Crystal, Symmetry, Functional, Imaginary dielectric function ε2 (interband only) at 0.5 eV
ThSb2, P4/nmm, ML-r2SCAN, 30.9
cubic ThNa, Fm-3m, ML-r2SCAN, 65
monoclinic Mn3Nb6Al25Co6Ir2, Pm, ML-r2SCAN, 43.3
Zr3U3Zn4C2, P4132, ML-r2SCAN, 74